# Estimates from a network trained on simulations for known or invented materials (not simulated directly)

ML-r2SCAN predicts that K2YAtO6 (Cmcm) has an electron effective mass m* of 0.66 m_0.
ML-r2SCAN gives a neutral O vacancy in SrCdO2 (R-3m) (O-rich) a defect formation enthalpy ΔHf of 4.38 eV.
ML-r²SCAN with HSE06 band edges predicts that a sulfur vacancy in Rb2Gd4Cu4S9 (C2/m) (in the growth that favours it most) (remark: further charges may be stable) has a defect formation energy at mid-gap of 2.70 eV.
ML-r²SCAN+rVV10 predicts that non-crystalline C:H (8 at.% H, ρ = 2.062 g/cm³) (remark: a learned potential made the glass) has a Young's modulus of elasticity of 225 GPa.
an ML model of a learned potential predicts that non-crystalline La-Si-Ta-O (cation ratio La:Si:Ta = 39:38:23) has a dens. of 5.35 g/cm³.
an ML model of a dielectric-dependent hybrid+SOC gives a Ba0.5Sr0.5TiO3/SrSnO3 heterostructure grown on La0.5Bi0.5GaO3(001) (remark: this method failed a lab check) a hole barrier from Ba0.5Sr0.5TiO3 into SrSnO3 of 1.08 eV.
ML-r2SCAN predicts that the Ba2CuGe(10-11) surface (R3m) has a workfunction of 2.37 eV.
ML-r2SCAN predicts that Mn3Si (Pmmn) has a plasma frequency of 2.84 eV.
ML-r2SCAN predicts that non-crystalline Si28Sc8.3Sr3.2O38.8N21.8 (remark: a learned potential made the glass) has an estimated energy gap including band tails of 3.22 eV.
ML-RPBE predicts that the Zr2Ni3Al(0001) surface (P63/mmc) has a RPBE-calculated adsorption energy E_ads for CO of -1.71 eV.
ML-r²SCAN+rVV10 predicts that Ni(111) bonded to C-terminated MoC(0001) (tungsten carbide structure) (remark: this method failed a lab check) has a work of separation of 5.95 J/m^2.
ML-HSE06+SOC predicts that an In0.4375Al0.5625As0.25Sb0.75/In0.1875Ga0.8125As heterostructure grown on GaSb(001) (remark: this method failed a lab check) has an electron barrier from In0.4375Al0.5625As0.25Sb0.75 into In0.1875Ga0.8125As of -1.03 eV.
ML-HSE06 predicts that a silicon-on-gallium substitution in AgGaGeS4 (I-4) (remark: further charges may be stable) has a (+1/0) CTL above the VBM of 2.58 eV.
ML-r2SCAN predicts that RuNb on amorphous HfO2 (remark: a learned potential made the glass; this method failed a lab check) has an effective metal work function of 3.92 eV.
ML-r²SCAN+rVV10 predicts that the YPt2Al(301) surface (Pnma) has a workfunction of 4.02 eV.
ML-r2SCAN gives Sc3SbTe2 (Pmmn) an intrinsic resistivity at 300 K of 35.1 μΩ·cm.
ML-r2SCAN predicts that MgPtZn4 (F-43m) has a plasma frequency of 3.30 eV.
ML-r²SCAN+rVV10 with HSE06 band edges predicts that Ag(111) bonded to SrO-terminated SrTiO3(001) (cubic perovskite structure) has a barrier height ΦBn of 1.64 eV.
ML-HSE06 gives a carbon-on-oxygen substitution in TlH2RuO3 (P212121) (remark: further charges may be stable) a (0/-1) CTL above the VBM of 1.13 eV.
ML-r²SCAN+rVV10 predicts that Ru(0001) bonded to Bi2O3(−101) (bismite structure) (remark: this method failed a lab check) has a work of separation of 1.35 J/m^2.
ML-r²SCAN+rVV10 gives the (001) surface of Cd4Te2SeS (Pc) a surface formation energy of 0.44 J/m^2.
ML-r²SCAN+rVV10 predicts that Cs2CaO2 (P41212) has a bulk modulus K of 32.9 GPa.
ML-r2SCAN predicts that CoHf4Be8 (I4/mmm) has a modulus of rigidity (G) of 94 GPa.
ML-r²SCAN with hybrid band edges predicts that a-Ti0.6Pr0.4O1.8 on InGaAs2 (remark: a learned potential made the glass; this method failed a lab check; 4f levels left out) has an electron barrier height of 2.09 eV.
ML-r2SCAN predicts that Ca3Fe(CN)3 (P63/m) has a formation enthalpy of -0.68 eV per atom.
ML-r²SCAN+rVV10 predicts that non-crystalline (In0.56Al0.33B0.11)2O3 (remark: a learned potential made the glass) has a Young's modulus of elasticity of 111 GPa.
ML-r²SCAN+rVV10 with HSE06 band edges gives Fd-3m ZnGa2O4(110) on Ia-3 La2O3(110) a hole barrier from ZnGa2O4 into La2O3 of -1.11 eV.
ML-r²SCAN+rVV10, without spin-orbit coupling, averaged at 300 K, over all directions predicts that RbYBeS3 (Cmcm) has a ⟨mh*⟩ of 0.94 m_0.
ML-r2SCAN gives MgAl28ZnPd2 (P4/mbm) a formation enthalpy of -0.06 eV per atom.
ML-r2SCAN predicts that Mg7Co2S2 (Imm2) has an estimated E_gap of 0.00 eV.
ML-r²SCAN and r²SCAN+rVV10 gives K3AsSe4 (Pnma) a high-frequency dielectric constant of 4.28.
ML-r2SCAN gives an AuSn contact on SiGe(100) an interfacial energy of 0.69 J/m^2.